FrNiAlF6 (space group R3m, rhombohedral) was studied in ML-HSE06, where its predicted band gap equals 6.46 eV.
The (131) surface of Nb3Pd (space group Cmmm) was studied in ML-PBEsol, where its surface energy equals 2.33 J/m².
fcc Cu(100) on a monoclinic La2Si2O7(011) substrate, fit 2 was studied in ML-r2SCAN+rVV10 (remark: this method failed a lab check), where its work of separation equals 0.76 J/m².
TiAl(101) on a RuO2(110) (rutile type) substrate was studied in ML-r2SCAN+rVV10 (remark: this method failed a lab check), where its work of separation equals 4.76 J/m².